crystal; symmetry; method; enthalpy of formation [eV atom⁻¹]
CaScP2; R-3m; ML-r2SCAN; -1.31
LaFeSiAs5P2; C2/c; ML-r2SCAN; -0.49
InCuCoZr; F-43m; ML-r2SCAN; -0.24
CdTe6O13; R-3; ML-r2SCAN; -1.10